Estimates, from a fitted model

Table. ML-estimated specific electrical resistance [μΩ cm].
Ti2Ni-type Hf2Co: 81
Ag0.9In0.1: 4.59
Au4Ca3Sn13: 41.2
Fe2P1.16Sb0.84Sr: 122